Calculated results with some random noise added

baddeleyite-type HfO₂, zirconium atom occupying a hafnium lattice site next to a fluorine atom occupying an oxygen lattice site | approximate DFT-HSE06 | transition level below conduction band (0/-1) 0.16 eV
low quartz (SiO₂), interstitial hydrogen next to a sulfur atom occupying an oxygen lattice site | approximate DFT-HSE06 | binding energy (positive if they attract) (between neutral defects) 0.22 eV
alpha-Al2O3 [R-3c], Mg on Al's site next to Ti on Al's site | approximate DFT-HSE06 | binding energy (positive if they attract) (Mg_Al(0) + Ti_Al(+1) → Mg_Al–Ti_Al(+1)) 0.36 eV
h-BN, nitrogen vacancy next to antisite boron on the nitrogen sublattice | approximate DFT-HSE06 (remark: B_N–v_N(-2) has rearranged away from the named sites) | binding energy (positive if they attract) (B_N(-1) + v_N(-1) → B_N–v_N(-2)) 1.31 eV